Crystal & Theory & Remark & Work of separation [J/m²] \\
\hline
HfSiO₄ (110) on top of Ag₂SO₄ (111) & ML-r2SCAN+rVV10 & this method failed a lab check & 0.87 \\
Ag₃Sn (001) on top of YSF (0001), fit 3 & ML-r2SCAN+rVV10 & this method failed a lab check & 0.47 \\
Ni₂B (211) on top of cubic ZnS (110) & ML-r2SCAN+rVV10 & this method failed a lab check & 1.47 \\
cubic HfO₂ (111) on top of TmAu (100) & ML-r2SCAN+rVV10 & this method failed a lab check & 2.35 \\
R3m RbIO3(11-20) on F-43m ZnS(110) & ML-r2SCAN+rVV10 & this method failed a lab check & 0.48 \\
ZnCN₂ (110) on top of Nb (110), fit 2 & ML-r2SCAN+rVV10 & this method failed a lab check & 2.09 \\
Cu (111) on top of TiSi₂ (001) (Fddd) & ML-r2SCAN+rVV10 & this method failed a lab check & 3.27 \\
RbF (100) on top of Ba₂BiSbO₆ (011̄2), fit 3 & ML-r2SCAN+rVV10 & this method failed a lab check & 0.44 \\
R-3m NaInSe2(10-14) on P63/mmc WSe2(0001) & ML-r2SCAN+rVV10 & this method failed a lab check & 0.32 \\
Ca₃Ti₂O₇ (100) on top of zinc-blende BN (100) & ML-r2SCAN+rVV10 & this method failed a lab check & 2.46 \\
TiH₂ (101) on top of Sb₂Te (0001) & ML-r2SCAN+rVV10 & this method failed a lab check & 0.70 \\
LaBO₃ (011) on top of MoSe₂ (0001) & ML-r2SCAN+rVV10 & this method failed a lab check & 0.37 \\
TaB₂ (0001) on top of LiBr (100) & ML-r2SCAN+rVV10 & this method failed a lab check & 0.56 \\
Pm-3m SrMnO3(100) on Pna21 CdP2(100) & ML-r2SCAN+rVV10 & this method failed a lab check & 1.47 \\
V₃Sb (100) on top of Th₃P₄ (100) & ML-r2SCAN+rVV10 & this method failed a lab check & 2.70 \\
Ni₃Si (100) on top of SrMg₂Sb₂ (101̄1) & ML-r2SCAN+rVV10 & this method failed a lab check & 2.05 \\